Output of a DFT surrogate for materials that may not exist (not simulated directly):

At the ML-DFT (r2SCAN) level, cubic ZrZn3 (210) (space group Pm-3m) shows a surface formation energy of 1.6 J/m2. According to ML-DFT (r2SCAN), rhombohedral LaAuAl4Ge2 (10-17) (space group R-3m) has a surface formation energy of 1.0 J/m2. At the ML-r2SCAN+U level, monoclinic C6H6ClNO2S (11-1) (space group Cc) shows a surface formation energy of 0.1 J/m2. According to ML-DFT (r2SCAN), monoclinic Ti2Ta4Si3C3 (20-1) (space group C2/c) has a surface formation energy of 2.2 J/m2. According to ML-DFT (r2SCAN), tetragonal CsAgIn4 (100) (space group P4/nmm) has a surface formation energy of 0.4 J/m2. At the ML-r2SCAN+rVV10 level, orthorhombic C4H6ClLiN2 (110) (space group Pca21) shows a surface formation energy of 0.2 J/m2. According to ML-DFT (r2SCAN), tetragonal ScHf4C4 (100) (space group I4/m) has a surface formation energy of 2.2 J/m2. According to ML-DFT (r2SCAN), tetragonal HfV5Sn4 (100) (space group P4/m) has a surface formation energy of 1.3 J/m2. At the ML-DFT (r2SCAN) level, the (113) surface of Ir5AlP (space group P4/mmm) shows a surface formation energy of 2.1 J/m2. According to ML-DFT (r2SCAN), tetragonal CuNiAu2 (102) (space group P4/mmm) has a surface formation energy of 1.2 J/m2. At the ML-DFT (r2SCAN) level, triclinic Mg4TiN4 (111) (space group P-1) shows a surface formation energy of 1.6 J/m2. According to ML-r2SCAN+rVV10, hexagonal Pr2Si2Sn9 (0001) (space group P6/mmm) has a surface formation energy of 0.5 J/m2. At the ML-DFT (r2SCAN) level, tetragonal SrCaSi2Ge2S10 (107) (space group I4mm) shows a surface formation energy of 0.4 J/m2. According to ML-DFT (r2SCAN), orthorhombic Fe2CoSi3 (010) (space group Cmmm) has a surface formation energy of 1.4 J/m2. At the ML-DFT (r2SCAN) level, the (221) surface of HfCo (space group Pm-3m) shows a surface formation energy of 2.5 J/m2. According to ML-DFT (r2SCAN), monoclinic Ba2AlSi2SbO10 (100) (space group C2) has a surface formation energy of 1.0 J/m2.